Within ML-DFT-r2SCAN, monoclinic Ta4Nb2C5 (C2/m) is found to have a bulk resistivity at room temperature of 32 uOhm cm.